Surrogate-model predictions

## P2/c ScNbO<sub>4</sub> (110) covered by Pm-3m NbRh<sub>3</sub> (100)
ML-estimated r²SCAN+rVV10 results
remark: this method failed a lab check: work of separation
work of separation W<sub>sep</sub>: 1.94 J/m^2

## P-3m1 Ta2C(0001) on Cmcm CaAg(001)
ML-estimated r²SCAN+rVV10 results
work of separation W<sub>sep</sub>: 2.37 J/m^2

## P6<sub>3</sub>/mmc VP (10-10) covered by Fm-3m Co (111)
ML-estimated r²SCAN+rVV10 results
work of separation W<sub>sep</sub>: 3.34 J/m^2

## Pnnm Pd<sub>2</sub>B (101) covered by P6<sub>3</sub>mc MoN (10-11)
ML-estimated r²SCAN+rVV10 results
work of separation W<sub>sep</sub>: 2.56 J/m^2

## Pa-3 CuS<sub>2</sub> (100) covered by Fm-3m ScS (100)
ML-estimated r²SCAN+rVV10 results
work of separation W<sub>sep</sub>: 1.95 J/m^2

## I4/mcm TiSb<sub>2</sub> (112) covered by P6<sub>3</sub>/mmc Zr<sub>2</sub>InN (0001)
ML-estimated r²SCAN+rVV10 results
work of separation W<sub>sep</sub>: 3.37 J/m^2

## Pm-3m CuAu<sub>3</sub> (111) covered by Fd-3m LaPt<sub>2</sub> (111)
ML-estimated r²SCAN+rVV10 results
work of separation W<sub>sep</sub>: 2.91 J/m^2

## R-3m CaGa<sub>2</sub>As<sub>2</sub> (10-14) covered by R-3 ZnSnF<sub>6</sub> (01-12)
ML-estimated r²SCAN+rVV10 results
work of separation W<sub>sep</sub>: 0.53 J/m^2

## Pb (001)/TiSi-terminated Ti<sub>5</sub>Si<sub>3</sub> (10−11) interface
ML-estimated r²SCAN+rVV10 results
remark: this method has passed no lab check, and failed one on pairs that react
work of separation W<sub>sep</sub>: 1.69 J/m^2

## P6<sub>3</sub>22 BaAl<sub>2</sub>O<sub>4</sub> (0001) covered by P-31m SrSb<sub>2</sub>O<sub>6</sub> (11-20)
ML-estimated r²SCAN+rVV10 results
work of separation W<sub>sep</sub>: 2.28 J/m^2

## CuAu(101) on Sn-ended CaSnO3(010) (orthorhombic perovskite structure)
ML-estimated r²SCAN+rVV10 results
remark: this method failed a lab check: a work of adhesion's change between two substrates
work of separation W<sub>sep</sub>: 1.41 J/m^2

## P6<sub>3</sub>/mmc AgAlO<sub>2</sub> (10-10) covered by F-43m NiMnSb (100)
ML-estimated r²SCAN+rVV10 results
remark: this method failed a lab check: work of separation
work of separation W<sub>sep</sub>: 1.61 J/m^2

## P4<sub>2</sub>/mnm TiO<sub>2</sub> (101) covered by Fm-3m K<sub>2</sub>Se (111)
ML-estimated r²SCAN+rVV10 results
work of separation W<sub>sep</sub>: 0.35 J/m^2

## I4/mcm Ta<sub>2</sub>Ni (211) covered by P6<sub>3</sub>/mmc Nb<sub>4</sub>AlC<sub>3</sub> (0001)
ML-estimated r²SCAN+rVV10 results
work of separation W<sub>sep</sub>: 4.7 J/m^2

## Cmcm CaPtO<sub>3</sub> (001) covered by R-3m RbLuO<sub>2</sub> (0001)
ML-estimated r²SCAN+rVV10 results
work of separation W<sub>sep</sub>: 1 J/m^2

## I-43m Li<sub>3</sub>NbO<sub>4</sub> (110) covered by P6<sub>3</sub>/mmc PdTe (10-10)
ML-estimated r²SCAN+rVV10 results
remark: this method failed a lab check: work of separation
work of separation W<sub>sep</sub>: 0.34 J/m^2

## Fd-3m LuRh<sub>2</sub> (110) covered by P6<sub>3</sub>/mmc Re (0001)
ML-estimated r²SCAN+rVV10 results
work of separation W<sub>sep</sub>: 4.38 J/m^2

## I4/mmm La2BiO2(101) on P4/mmm Sr2Nb5O9(001)
ML-estimated r²SCAN+rVV10 results
work of separation W<sub>sep</sub>: 0.97 J/m^2

## Cmcm HfGe<sub>2</sub> (001) covered by P-3m1 PtSe<sub>2</sub> (0001)
ML-estimated r²SCAN+rVV10 results
work of separation W<sub>sep</sub>: 0.78 J/m^2

## Fd-3m LaNi<sub>2</sub> (111) covered by Cmcm YSi (010)
ML-estimated r²SCAN+rVV10 results
work of separation W<sub>sep</sub>: 1.99 J/m^2

## F-43m InAs (110) covered by Fm-3m Pd (111)
ML-estimated r²SCAN+rVV10 results
remark: this method failed a lab check: work of separation
work of separation W<sub>sep</sub>: 2.3 J/m^2

## P-3m1 SrMg<sub>2</sub>N<sub>2</sub> (10-11) covered by Pnma BeAl<sub>2</sub>O<sub>4</sub> (100)
ML-estimated r²SCAN+rVV10 results
work of separation W<sub>sep</sub>: 2.3 J/m^2

## P6<sub>3</sub>/mmc Nb<sub>4</sub>AlC<sub>3</sub> (0001) covered by Pmmn RuB<sub>2</sub> (110)
ML-estimated r²SCAN+rVV10 results
work of separation W<sub>sep</sub>: 5.24 J/m^2

## Fm-3m KBr (100) covered by P-1 Fe<sub>3</sub>Al<sub>2</sub>Si<sub>3</sub> (001)
ML-estimated r²SCAN+rVV10 results
work of separation W<sub>sep</sub>: 0.53 J/m^2